Estimated by a model fitted to DFT

ML-predicted HSE06 run on α-quartz SiO2, nearest-neighbour pair of a single Ca atom replacing Si and the Se-on-O substitution finished: binding energy (positive if they attract) (Ca_Si(-1) + Se_O(0) → Ca_Si–Se_O(-1)) = 2.37 eV